Machine-learning estimates for real and hypothetical materials (not calculations)

Calculations on tetragonal AlCo3Ag6Rh in P4/mmm, no. 123 with ML-r2SCAN meta-GGA yield a ρ(300 K) of 9 uOhm cm.
Calculations on the Be–Ge exchange defect in monoclinic BeGeAsP in Cc, no. 9 (charge: 0) with ML-r2SCAN meta-GGA yield an energy cost of swapping two nearby atoms of 0.9 eV.
With ML-r2SCAN meta-GGA, we obtain for a-B0.58Si0.31La0.11Ox (remark: a learned potential made the glass) a static dielectric constant of 5.6.
With ML-r2SCAN meta-GGA, we obtain for a-Hf–Sb–Se (6 at.% Hf, 20 at.% Sb and 74 at.% Se) (remark: a learned potential made the glass) a static dielectric constant of 19.